Machine-learning estimates, not calculations

We ran ML-predicted r²SCAN+rVV10 on P6$_3$/mmc V$_2$AlC(0001)/Fm$\bar{3}$m NiSi$_2$(111) and found that its work of separation is 4.09 J/m².
We ran ML-predicted r²SCAN+rVV10 on P$\bar{3}$m1 Ta$_2$C(01$\bar{1}$1)/I4/mmm Y$_2$BiO$_2$(103) and found that its work of separation is 1.97 J/m².